Ba4Zr3TiO12 (I4mm), O migration by the vacancy mechanism, charge: -2, path: the easiest by ML-r2SCAN on a learned potential's paths -> migration barrier 0.72 eV
NiMn15O32 (R-3m), Mn migration by the vacancy mechanism, charge: 2, path: the easiest by ML-r2SCAN+U on a learned potential's paths -> migration barrier 2.42 eV
BaCuO₃Y (P2₁/m), Cu hopping between interstitial positions, ion charge: 2, path: the easiest by ML-HSE06 on a learned potential's paths -> migration barrier 0.39 eV
SeZn (F4̄3m), Zn hopping between interstitial positions, ion charge: 2, path: the easiest by ML-r2SCAN on a learned potential's paths -> migration barrier 0.55 eV
HgBe7S8 (F-43m), Be migration by the vacancy mechanism, charge: 2, path: the easiest by ML-r2SCAN on a learned potential's paths -> migration barrier 1.46 eV
Mg3Ta2N4 (R-3m), Mg migration by the vacancy mechanism, path: the easiest by ML-r2SCAN on a learned potential's paths -> migration barrier 1.33 eV
FeO₄Ta (C2/m), O diffusion via vacancies, ion charge: -2, path: the easiest by ML-r2SCAN on a learned potential's paths -> migration barrier 0.80 eV
Ga₂Se₅ (C2/c), Se diffusion via vacancies, ion charge: 2, path: the easiest by ML-HSE06 on a learned potential's paths -> migration barrier 0.85 eV
Y3GaSb4 (P-43m), Sb migration by the vacancy mechanism, charge: -3, path: the easiest by ML-r2SCAN+rVV10 on a learned potential's paths -> migration barrier 0.99 eV
B₂Mn (P6/mmm), B diffusion via vacancies, path: the easiest by ML-r2SCAN on a learned potential's paths -> migration barrier 0.86 eV
Nb₅V₄Ni₃H₂C₂ (Pmmm), Nb diffusion via vacancies, path: the easiest by ML-r2SCAN on a learned potential's paths -> migration barrier 2.23 eV
Al₂Ca₄O₁₁Si₂ (Cc), Si diffusion via vacancies, ion charge: 1, path: the easiest by ML-r2SCAN on a learned potential's paths -> migration barrier 2.53 eV
Ba2FeTaO6 (P21/c), O migration by the vacancy mechanism, charge: -2, path: the easiest by ML-r2SCAN+U on a learned potential's paths -> migration barrier 0.86 eV
CoFeGe₂ (P2₁), Ge hopping between interstitial positions, path: the easiest by ML-r2SCAN on a learned potential's paths -> migration barrier 0.32 eV
AlNbO₄ (C2/m), Al diffusion via vacancies, ion charge: 3, path: the easiest by ML-r2SCAN on a learned potential's paths -> migration barrier 1.86 eV
CY₂ (R3̄m), Y diffusion via vacancies, path: the easiest by ML-r2SCAN+rVV10 on a learned potential's paths -> migration barrier 1.32 eV